Estimated by a model fitted to DFT

Calculations on the Mg_{Y}-V_{Y} complex in cubic Y2O3 in Ia-3 with estimated DFT-HSE06 yield a pair binding energy (positive = bound) for (Mg_{Y}–V_{Y})⁻⁴ formed from Mg_{Y}⁻¹ + V_{Y}⁻³ of -0.6 eV.
Calculations on the B_{Ga}-P_{i} complex in 3C-GaP with ML-predicted DFT-HSE06 yield a pair binding energy (positive = bound) for (B_{Ga}–P_{i})⁺¹ formed from B_{Ga}⁰ + P_{i}⁺¹ of 0.84 eV.